These calculated values have been blurred a little, so none is exact

The Al-H pair (Al_Ge–H_i) in rutile GeO2 (space group P42/mnm) was studied in approximate HSE, where its binding energy (positive if they attract) (between neutral defects) equals 3.99 eV.
Within approximate HSE, the Sn-Y pair (Sn_Hf–Y_Hf) in baddeleyite-type HfO2 is found to have a binding energy (positive if they attract) (Sn_Hf(-2) + Y_Hf(-1) → Sn_Hf–Y_Hf(-3)) of -0.2 eV.
The Ti-H pair (Ti_Al–H_i) in α-Al2O3 (space group R-3c) was studied in approximate HSE, where its binding energy (positive if they attract) (Fermi level at mid-gap) equals 0.07 eV.
Within approximate HSE, the Al-C pair (Al_Hf–C_O) in HfZrO4 (space group Pc) (compositionally ordered alloy) is found to have a binding energy (positive if they attract) (Al_Hf(-1) + C_O(-2) → Al_Hf–C_O(-3)) of -0.37 eV.
Se migration by the vacancy mechanism in BAs (space group F-43m) (zinc-blende, on As's site, paired with a vacancy of As, charge 0) was studied in approximate HSE (remark: In r2SCAN the search met a form with two or more host atoms on other elements' sites, 4.9 eV under the path's top; The r2SCAN search in 64 sites also met a path whose top is at only about 6.1 eV; The program warned of unstable_filling at the lowest form or on the highest hop, so an electronic state may not be the lowest; At the highest saddle the closed shell isn't the lowest electronic state), where its migration barrier (in all three dimensions) equals 6.76 eV.
Al on Si's site next to interstitial H in HfSiO4 (space group I41/amd) was studied in approximate HSE, where its binding energy (positive if they attract) (between neutral defects) equals 6.21 eV.
Within approximate HSE, Mg replacing Ti (Mg_Ti) in anatase TiO2 is found to have a transition level above valence band (0/-2) of 1.68 eV.
Within approximate HSE, a vacancy of O next to interstitial H in ZrSiO4 (space group I41/amd) is found to have a transition level above valence band (-2/-3) of 6.08 eV.
Within approximate HSE, the Be-Mg pair (Be_Si–Mg_Si) in 4H-SiC is found to have a binding energy (positive if they attract) (Be_Si(-1) + Mg_Si(0) → Be_Si–Mg_Si(-1)) of 0.51 eV.
The vacancy-H pair (V_B–H_i) in h-BN was studied in approximate HSE (remark: v_B can rearrange into a lower defect), where its binding energy (positive if they attract) (v_B(-1) + H_i(0) → v_B–H_i(-1)) equals 5.75 eV.
Within approximate HSE, the vacancy-F pair (V_Ga–F_i) in hexagonal GaN (remark: v_Ga–F_i(0) can rearrange into a lower defect; v_Ga–F_i can rearrange into a lower defect; F_i can rearrange into a lower defect) is found to have a binding energy (positive if they attract) (v_Ga(+1) + F_i(-1) → v_Ga–F_i(0)) of 2.75 eV.
C on O's site next to N on O's site in monoclinic ZrO2 (space group P21/c) was studied in approximate HSE (remark: C_O–N_O(+7) may not be converged; C_O(+6) may not be converged; a level of C_O–N_O may be missing), where its binding energy (positive if they attract) (C_O(+6) + N_O(+1) → C_O–N_O(+7)) equals 0.72 eV.
Within approximate HSE, the W-H pair (W_In–H_i) in InGaZnO4 (space group P2/m) (compositionally ordered alloy) is found to have a transition level above valence band (+3/+2) of 2.39 eV.
N on O's site next to Si on Al's site in rhombohedral LaAlO3 (space group R-3c) was studied in approximate HSE, where its binding energy (positive if they attract) (N_O(-1) + Si_Al(+1) → N_O–Si_Al(0)) equals 1 eV.
Within approximate HSE, Cl on S's site next to Cl on S's site in 2H-MoS2 (space group P63/mmc) (remark: Cl_S–Cl_S(+2) has its parts in two layers) is found to have a transition level above valence band (+2/+1) of 0.44 eV.
Within approximate HSE, Sb on Si's site next to interstitial H in zinc-blende SiGe (space group F-43m) (an ordered alloy) (remark: Sb_Si–H_i can rearrange into a lower defect) is found to have a binding energy (positive if they attract) (Sb_Si(+1) + H_i(+1) → Sb_Si–H_i(+2)) of -0.65 eV.